# Approximate values from a learned model for materials that may not exist (not simulated directly)

Calculations on a-Hf₀.₈₈Al₀.₁₂O₁.₅₅₉N₀.₂₅₄ with ML-r²SCAN (remark: a learned potential made the glass) yield an ε(0) of 19.7.